Output of a DFT surrogate for materials that may not exist (not simulated directly).

| crystal | symmetry | system | method | remark | result |
|---|---|---|---|---|---|
| Lu2Sn2O7(110) (Fd-3m)/BaSiO3(001) (P2_12_12_1) heterojunction | - | - | ML-r2SCAN+rVV10 with HSE06 band edges | - | barrier height for holes going from Lu2Sn2O7 to BaSiO3 0.24 eV |
| 1L-MoSSe (S side down) on a Nb(110) electrode | - | - | ML-r2SCAN+rVV10 with HSE06 band edges | this method failed a lab check | φBn 0.66 eV |
| Mg3ZnO4 | P-43m | - | ML-r²SCAN | without LO-TO splitting | maximum zone-center phonon frequency (no LO-TO splitting) 566 cm-1 |
| Lu2O3–ZrO2 glass (33.3 mol% Lu2O3, 66.7 mol% ZrO2) | - | - | ML-r2SCAN+rVV10 | a learned potential made the glass | density (d) 7.33 g/cc |
| Sc–InAlP2(110) interface | - | - | ML-r²SCAN | - | specific interface energy γi -2.90 J/m^2 |
| tetragonal ZnSr2Sc3Te6 | P-4m2, No. 115 | - | ML-GGA-PBEsol | - | G-modulus 26.1 GPa |
| amorphous BiO1.29N0.14/SiGe3 | - | - | ML-r2SCAN with hybrid band edges | a learned potential made the glass; this method failed a lab check | conduction-edge offset (barrier for electrons) 0.53 eV |
| interface of β-Al0.75Ga1.25O3 with β-Al0.75In0.5Ga0.75O3 grown on β-Al0.5Ga1.5O3(001) | - | - | an ML model of a dielectric-dependent hybrid with spin–orbit coupling | this method failed a lab check | barrier height for electrons going from β-Al0.75Ga1.25O3 to β-Al0.75In0.5Ga0.75O3 -0.65 eV |
| CeO2(110)–Cu(111) interface | - | - | ML-r2SCAN+rVV10 with HSE06 band edges | - | φBn 0.94 eV |
| monoclinic BaSnSeS | P2_1/c, No. 14 | - | ML-r2SCAN+rVV10 | - | G-modulus 16.0 GPa |
| Zn3InNS3 | R3m | - | ML-HSE | - | predicted energy band gap 1.90 eV |
| Ti3Rh on amorphous Al2O3 with 4.5 O/nm² between them | - | - | ML-r²SCAN | a learned potential made the glass; this method failed a lab check | eWF 3.83 eV |
| monoclinic NaAgSe2 | C2/m, No. 12 | (10-1) surface | an ML model of the study of adsorption in HSE06 (starting from r2SCAN+rVV10's structures) | - | adsorption energy E_ads of H at the HSE06 level 0.32 eV |
| interface of Ba0.5Pb0.5TiO3 with Ba0.5Pb0.5Hf0.75Sn0.25O3 grown on BaSnO3(001) | - | - | an ML model of a dielectric-dependent hybrid with spin–orbit coupling | this method failed a lab check | barrier height for electrons going from Ba0.5Pb0.5TiO3 to Ba0.5Pb0.5Hf0.75Sn0.25O3 1.62 eV |
| monoclinic Ca2AmSbO6 | Pc, No. 7 | - | ML-r²SCAN | - | bulk modulus B 137 GPa |
| Te67As28Ge5 glass | - | - | ML-r2SCAN with HSE06's shift | a learned potential made the glass; this method failed a lab check | predicted band gap energy by the Tauc method 0.66 eV |
| crystalline Sc3WN4/amorphous HfO2, with 4.5 interfacial O atoms per nm² | - | - | ML-r²SCAN | a learned potential made the glass | rigid work of separation 5.10 J/m^2 |
| orthorhombic Cu2Zn3Ge3 | Pmmm, No. 47 | - | ML-r²SCAN | - | plasma energy 7.87 eV |
| rhombohedral SiSe2 (silicon diselenide) | R-3, No. 148 | As dopant on a Se site (AsSe), in the growth that favours it most | ML-r2SCAN+rVV10 with HSE06 band edges | further charges may be stable | defect formation energy at mid-gap 1.15 eV |
| FePtSiAl | F-43m | - | ML-r²SCAN | - | G-modulus 57 GPa |
| SiO2-Y2O3-MgO glass (molar ratio 82.5:5.8:11.6) | - | - | ML-r²SCAN | a learned potential made the glass | predicted energy gap including band tails 4.70 eV |
| amorphous Ta39Zr38Ti23 oxide | - | - | ML-r2SCAN+rVV10 | a learned potential made the glass | Young modulus 113 GPa |
| SiBS2 | Cc | B on S's site | ML-HSE | further charges may be stable | acceptor ionization energy (0/-) 0.90 eV |
| tetragonal Mg4PdIn | P4/mmm, No. 123 | - | ML-r²SCAN | - | plasma energy 6.30 eV |